LiF(100) (Fm-3m) grown on MgAl2S4(110) (Fd-3m) was studied in ML-r2SCAN+rVV10, where its interface dipole Δ equals -1.5 eV.
GaN(110) (F-43m) grown on ZnSiAs2(110) (I-42d) was studied in ML-r2SCAN+rVV10, where its interface dipole Δ equals -0.4 eV.
Ni(111) (Fm-3m) grown on CuGaSe2(101) (I-42d) was studied in ML-r2SCAN+rVV10, where its interface dipole Δ equals 0.1 eV.
R-3m Bi2Se3(0001) on Fm-3m Mg2Si(111) was studied in ML-r2SCAN+rVV10, where its interface dipole Δ equals 1.5 eV.